Estimates only: a machine-learned model predicted what each named method would give, and no value below is a calculation or measurement. Some random noise has been added.

The ML-predicted HSE06 result for the binding energy (separated minus paired, all defects neutral) of a pair of adjacent defects in AlN comprising interstitial Mn and one Bi atom in place of a host N atom is 1.3 eV.
For a layer of AgMg(110) on a substrate of orthorhombic perovskite-type LaScO3(100) with 8.7 atoms of Si per square nanometre sandwiched between them (remark: not checked against measurements), we find the ML-predicted r2SCAN work of separation (relaxed, with the impurity staying on whichever surface gives the lower energy) to be 1.0 J/m².
In this work, the separation energy per unit area (after relaxation, impurity kept on the side that minimizes the energy) for an interface holding B at a dose of 6.5e14 cm^-2 between Ir(111) and VN(001) (rock salt structure) (remark: this method has passed no lab check, and failed one on pairs that react) at the ML-predicted r2SCAN+rVV10 level is 2.9 J/m².
We report the ML-predicted HSE06 pairwise binding energy for a vacancy on the Zn sublattice and Br at a site normally held by S side by side in zinc-blende ZnS (remark: all defects neutral) as 4.1 eV.
Result for a pair of adjacent defects in zinc-blende ZnS comprising the F_i defect and the Ru_i defect, ML-predicted HSE06 level, pair binding energy (energy of the isolated neutral defects minus that of the neutral pair): 3.33 eV.
Modelling Sb substituting for Si directly beside Mn at a site normally held by Si in SiGe, ordered as zinc blende (the real alloy is random) with ML-predicted HSE06, one finds that the association energy (energy released on pairing, with all species neutral) is 1.6 eV.
Turning to an extra Ag atom between lattice sites in the interfacial region of Li/Ge(001) (remark: an idealized interface), the ML-predicted r2SCAN energy of segregation (dopant at the optimal interface site minus dopant in the semiconductor) amounts to about -1.0 eV.
